Surrogate-model predictions

[ML-HSE06] ZnTe (F-43m), Zr on Zn's site next to interstitial Cr (remark: shallow levels aren't counted): transition level above valence band (+3/+2) = 0.15 eV
[surrogate HSE06] ZnGaInO4 (No. 10), pair made of a manganese-on-gallium substitution and a titanium-on-gallium substitution, chemically ordered alloy: binding energy (positive if they attract) (Mn_Ga(+1) + Ti_Ga(+1) → Mn_Ga–Ti_Ga(+2)) = -0.22 eV